Surrogate-model predictions

| crystal | symmetry | system | theory | remark | result |
|---|---|---|---|---|---|
| α-Al2O3 | R-3c | Fe on Al's site next to Sc on Al's site | ML-predicted HSE06 hybrid DFT | shallow levels aren't counted | (0/−) charge transition level above the VBM 4.15 eV |
| baddeleyite (ZrO2) | - | Ta at the Zr position paired with Sr at the Zr position | estimated HSE06 hybrid DFT | shallow levels aren't counted | (−/2−) charge transition level above the VBM 4.95 eV |
| monoclinic HfO2 | P21/c | vacancy of Hf next to interstitial Co | estimated HSE06 hybrid DFT | shallow levels aren't counted | (−/2−) charge transition level above the VBM 2.24 eV |
| 4H-SiC | - | Co interstitial paired with Sc at the Si position | ML-predicted HSE06 hybrid DFT | shallow levels aren't counted | (0/−) charge transition level above the VBM 2.95 eV |
| monoclinic Ga2O3 | - | Ni interstitial paired with the Li interstitial | ML-HSE06 hybrid DFT | - | complex binding energy for (Li_i-Ni_i)^{+} from Li_i^{+} + Ni_i^{0} (energy released on pairing) 0.19 eV |
| rocksalt MgO | - | missing O atom paired with a missing O atom | ML-estimated HSE06 hybrid DFT | shallow levels aren't counted | (2+/+) charge transition level above the VBM 3.26 eV |
| HfZrO4 | Pc | Zn on Zr's site next to a vacancy of Hf, an ordered alloy | ML-predicted HSE06 hybrid DFT | - | complex binding energy for Fermi level at the host's own trapped hole's level (energy released on pairing) 1.31 eV |